Surrogate-model predictions

{"compound": "hexagonal Dy(0001) on hexagonal Hf5Si3(10-11)", "method": "estimated r²SCAN+rVV10", "work per unit area to separate the interface into two free surfaces [J/m2]": 2.84}